Surrogate-model predictions

N on the O sublattice next to substitutional Sn on the Hf site in monoclinic HfO2 was studied in ML-HSE06, where its binding energy (positive if they attract) (N_O(-1) + Sn_Hf(-2) → N_O–Sn_Hf(-3)) equals -0.6 eV.